Within ML-DFT (r2SCAN), Zr3Ni on amorphous SiO2 (remark: a learned potential made the glass; this method failed a lab check) is found to have an effective work function (EWF) of 3.61 eV.
Within ML-DFT (r2SCAN), CuTi on amorphous HfSiO4 with 2 O/nm² between them (remark: a learned potential made the glass; this method failed a lab check) is found to have an effective work function (EWF) of 4.08 eV.
Mn3Sb on amorphous Al2O3 with 4.5 O/nm² between them was studied in ML-DFT (r2SCAN) (remark: a learned potential made the glass; this method failed a lab check), where its effective work function (EWF) equals 4.90 eV.
RhPt on amorphous HfO2 was studied in ML-DFT (r2SCAN) (remark: a learned potential made the glass; this method failed a lab check), where its effective work function (EWF) equals 4.95 eV.